<!-- Mo3Sr2S8 ML-estimated longitudinal sound velocity: 4.5 km/s -->
Nominal ML-estimated ion-clamped dielectric constant of Ba0.14Dy0.86MnO3: 6.4
W0.96Mo0.04O3 features an ML-estimated energy gap of 2.27 eV.
Quick answer: Ru2Ba3O7 (Ccce) has a room-temperature ML-estimated thermal conductivity of 1.67 W/(m K).